Y3Zn2In4(10-1) slab [C2/m] / ML-r²SCAN / work function: 3.74 eV
K2(O2)I [I-4] / ML-r²SCAN+rVV10 / hole mass: 10.9 m_e
Al(111)/WB(112) / ML-r²SCAN+rVV10 (remark: this method failed a lab check) / work of separation: 2.88 J/m²
bilayer OP / ML-r²SCAN+rVV10 (remark: this method failed a lab check) / work of separation: 0.261 J/m²
Sr2Ca3Zn3Sn8Pd [C2/m] / ML-r²SCAN / estimated band gap: 0.00 eV
Ca2YScSiNi [Pmm2] / ML-r²SCAN / shear modulus: 23.7 GPa
ordered AcAl0.5Ga0.5O3 [P-4] / ML-HSE06 / estimated band gap: 5.39 eV
non-crystalline Ta0.53Hf0.37Pb0.1O2.165 / ML-r²SCAN (remark: a learned potential made the glass) / static dielectric constant: 18.8
crystalline Ni3Tc deposited on a-HfO2 / ML-r²SCAN (remark: a learned potential made the glass) / unrelaxed work of separation: 1.83 J/m²
Bi(0001)/BeAl2O4(100) / ML-r²SCAN+rVV10 with HSE06 band edges / electron barrier: 5.26 eV
ordered Ta0.75Nb0.25Mo2 [Immm] / ML-r²SCAN / estimated band gap: 0.00 eV
non-crystalline Nb0.8Ti0.12Ta0.08O2.44 / ML-r²SCAN with HSE06's shift (remark: a learned potential made the glass; this method failed a lab check) / estimated Tauc gap: 4.15 eV